Estimates, from a fitted model

# ML-estimated fundamental gap [eV]; ML-estimated thermal conductivity k [W/(m K)]; ML-estimated shear modulus [GPa]; ML-estimated atomic volume [Å³]; ML-estimated dielectric constant
tetragonal O$_4$SbTb [I4$_1$/a] is 4.27 5.2 64 12.8 13
Lu$_7$KSe$_{11}$ is 1.92 1.8 24 27 14
Rh$_2$Sc$_6$S$_9$ is 1.37 3.8 40 19.3 19
Co$_{0.77}$Ni$_{0.23}$ZrO$_3$ is 2.83 3.1 73 11.3 19
K0.6Rb0.4MnO4 is 1.96 1.7 9 16.6 6.4
Ni1.02Zn0.05Ga1.94O4 [Fd-3m] is 3.86 6.0 77 10.1 10
NaGeIO$_6$ is 3.97 4.8 37 12.4 8
RuO$_2$N$_2$ is 1.41 10 36 12.4 10
Li$_{0.3}$Cu$_{1.7}$ZnSnS$_4$ is 1.51 2.8 28 20 10
BaFBiS2 is 1.16 1.2 24 25 52
Cu$_2$HgSnS$_{3.8}$Se$_{0.2}$ is 0.90 1.5 24 21 15
RbBi0.5Ce0.5SeS is 1.47 0.74 18 31 18
TaNaSi$_2$O$_7$ is 5.41 2.4 53 12.7 9
Cu$_3$P$_{3.7}$As$_{0.3}$H$_8$N$_2$O$_{12}$F$_4$ is 3.05 1.5 17 10.3 5.1
Mg1.9Zn0.1Si0.39Sn0.6Bi0.01 is 0.48 2.6 36 24 24
Tb$_{1.9}$Gd$_{0.1}$S$_3$ is 2.53 1.5 39 22 19